Machine-learning estimates, not calculations

compound	symmetry	case	method	remark	result
monoclinic zirconium(IV) oxide	P2$_{1}$/c, #14	Te$_\text{O}$-Al$_\text{Zr}$	ML-predicted HSE06	-	binding energy (positive if they attract) (between neutral defects) 2.75 eV
wurtzite gallium mononitride	P6$_{3}$mc, #186	Ti$_\text{Ga}$-Li$_\text{Ga}$	surrogate HSE06	-	binding energy (positive if they attract) (Fermi level at the conduction band's bottom) 0.92 eV
wurtzite AlN	P63mc	Ti on Al's site next to interstitial Li	ML-estimated HSE06	shallow levels aren't counted	transition level above valence band (0/-1) 5.52 eV
bixbyite scandium sesquioxide	Ia$\bar{3}$, #206	interstitial Pt (Pt$_\text{i}$) diffusion, neutral	surrogate r2SCAN	-	migration barrier 1.48 eV
diamond-cubic elemental silicon	Fd$\bar{3}$m, #227	interstitial Ag (Ag$_\text{i}$) diffusion, neutral	estimated r2SCAN	-	migration barrier 0.34 eV
alpha-calcium difluoride	-	Te$_\text{F}$-S$_\text{F}$	ML-HSE06	shallow levels aren't counted	transition level above valence band (+4/+3) 1.88 eV
baddeleyite-type hafnium(IV) oxide	-	Sc$_\text{Hf}$-I$_\text{O}$	ML-predicted HSE06	-	binding energy (positive if they attract) (I_O(+5) + Sc_Hf(+1) → I_O–Sc_Hf(+6)) 2.19 eV
SiGe	F-43m	vanadium migration by the interstitial mechanism, ordered zinc-blende, charge +1	estimated HSE06	-	migration barrier 1.02 eV
3C-carborundum	F$\bar{4}$3m, #216	interstitial Sr (Sr$_\text{i}$) diffusion, +2 charge state	ML-estimated r2SCAN	-	migration barrier 1.95 eV
wurtzite ZnO	P63mc	Cu on Zn's site next to Cu on Zn's site	ML-predicted HSE06	-	binding energy (positive if they attract) (between neutral defects) 0.19 eV
zinc-blende gallium monophosphide	F$\bar{4}$3m, #216	interstitial C (C$_\text{i}$) diffusion, -2 charge state	estimated r2SCAN	-	migration barrier 1.09 eV
α-quartz germanium(IV) oxide	P3$_{1}$21, #152	diffusion of the C$_\text{O}$-V$_\text{O}$ complex, neutral	ML-HSE06	-	migration barrier 3.13 eV